{"compound": "Al0.875Ga0.125P0.75Sb0.25/Al0.0625Ga0.9375As0.1875Sb0.8125 heterojunction, (001) orientation, at the in-plane lattice constant of GaAs", "method": "ML-HSE06+SOC", "remark": "this method failed a lab check", "CBO (Al0.0625Ga0.9375As0.1875Sb0.8125 − Al0.875Ga0.125P0.75Sb0.25) [eV]": 0.31}
{"compound": "FeAl on Ge(110)", "method": "ML-r²SCAN", "interfacial energy γ [J/m2]": 0.92}
{"compound": "WO3(NO)(NO3)", "space_group": "Cm", "method": "ML-r²SCAN", "r2SCAN electronic dielectric constant": 3.14}
{"compound": "Nb3Os on CdS(10-10)", "method": "ML-r²SCAN", "interfacial energy γ [J/m2]": 0.39}
{"compound": "La2SnTe", "space_group": "R-3m", "method": "ML-r²SCAN", "formation energy [eV/atom]": -1.43}
{"compound": "a-AlZrHfON (32.4 at.% Al, 5.6 at.% Zr, 5.2 at.% Hf, 30.1 at.% O and 26.7 at.% N)", "method": "ML-r²SCAN+rVV10", "remark": "a learned potential made the glass", "E [GPa]": 177}
{"compound": "CaY on top of amorphous Al2O3", "method": "ML-r²SCAN", "remark": "a learned potential made the glass; this method failed a lab check", "effective work function [eV]": 3.28}
{"compound": "I-4 Cu2ZnSnSe4(100) contacted by P-3m1 Ti2O(10-10)", "method": "ML-r²SCAN+rVV10 with HSE06 band edges", "remark": "this method failed a lab check", "n-type Schottky barrier height [eV]": 0.12}
{"compound": "sodium monophosphide", "space_group": "P212121", "system": "Se atom occupying a P lattice site (Se_{P})", "method": "ML-HSE06", "remark": "further charges may be stable", "(−1/0) level relative to the valence band maximum [eV]": 1.05}
{"compound": "Mg4Zn2Ir5", "space_group": "R3m", "method": "ML-r²SCAN", "bulk modulus K [GPa]": 156}
{"compound": "amorphous silicon aluminum lanthanum titanium oxide (Al/(Si+Al+La+Ti) = 0.33, La/(Si+Al+La+Ti) = 0.04, Ti/(Si+Al+La+Ti) = 0.03)", "method": "ML-r²SCAN with HSE06's shift", "remark": "a learned potential made the glass; this method failed a lab check", "predicted optical band gap (Tauc) [eV]": 5.16}
{"compound": "amorphous tantalum calcium oxide (Ca/(Ta+Ca) = 0.43)", "method": "ML-r²SCAN with HSE06's shift", "remark": "a learned potential made the glass; this method failed a lab check", "predicted optical band gap (Tauc) [eV]": 5.04}